| crystal | space group | theory | electron DOS effective mass [m_e] |
|---|---|---|---|
| H20 N6 O26 | P-1, no. 2 | ML-r2SCAN+rVV10 | 13.9 |
| Na2 P2 Sn1 | Ibam, no. 72 | ML-r2SCAN+rVV10 | 1.01 |
| BaSn5Hg3F26 | Fmm2 | ML-r2SCAN meta-GGA | 0.76 |
| Bi1 Cl4 Ga1 | C2/c, no. 15 | ML-r2SCAN+rVV10 | 1.81 |
| dithallium tritelluride (Tl2Te3) | Pa-3, no. 205 | ML-r2SCAN+rVV10 | 1.37 |
| Ac1 B1 O5 Si1 | P3_121, no. 152 | ML-r2SCAN meta-GGA | 0.47 |
| Na3 Np1 Se6 Y2 | C2/m, no. 12 | ML-r2SCAN+rVV10 | 0.88 |
| C4H12NiN2O4 | P21/c | ML-r2SCAN+rVV10 | 12.8 |
| Ag1 Cl6 Mn1 Sc1 | P-31c, no. 163 | ML-r2SCAN+U+rVV10 | 4.9 |
| C4 Cd1 Mn3 O12 | P1, no. 1 | ML-r2SCAN+U | 1.35 |
| Cr1 Fe2 In1 La1 O9 | P-1, no. 2 | ML-r2SCAN+U | 10.8 |
| Na1 S6 Ta1 U1 | P312, no. 149 | ML-r2SCAN+rVV10 | 18.7 |
| KSr2Zn2As2P | R-3m | ML-r2SCAN meta-GGA | 0.27 |
| Al2SO4(SeO3)2 | P-1 | ML-r2SCAN meta-GGA | 5.4 |
| I1 K5 La4 O16 Si4 | P-1, no. 2 | ML-r2SCAN meta-GGA | 15.8 |
| Fe1 I6 Sn2 | C2/m, no. 12 | ML-r2SCAN+U+rVV10 | 2.30 |
| C4H2N2OBr4 | P-42_1m, no. 113 | ML-r2SCAN+rVV10 | 6.9 |
| As2 Ca1 H1 K3 O8 | C2/m, no. 12 | ML-r2SCAN meta-GGA | 0.50 |
| C22H24O2 | P-1, no. 2 | ML-r2SCAN+rVV10 | 6.0 |
| C32H24Zr2S2 | C2, no. 5 | ML-r2SCAN+rVV10 | 6.5 |
| Co1 F6 Np1 | R-3m, no. 166 | ML-r2SCAN+U | 23.7 |
| Pd3Cl4 | P4bm | ML-r2SCAN meta-GGA | 3.5 |
| Rb3NaCaCl6 | R3 | ML-r2SCAN+rVV10 | 0.42 |
| Na2 S4 Sc1 Y1 | P2/m, no. 10 | ML-r2SCAN meta-GGA | 1.19 |